Estimated by a model fitted to DFT

We ran surrogate r²SCAN+rVV10 on K2S (111) grown on Ga4GeO8 (20-1) and found that its work of separation is 0.49 J m⁻². We ran surrogate r²SCAN+rVV10 on α-W (110) grown on NiSi2 (110) and found that its work of separation is 4.38 J m⁻². When LuNbO4 (010) grown on orthorhombic BiVO4 (010) is calculated with surrogate r²SCAN+rVV10, the work of separation is 1.62 J m⁻². We ran surrogate r²SCAN+rVV10 on Pm-3m TbZn(110) on P4/mmm NbRu(111) and found that its work of separation is 3.73 J m⁻².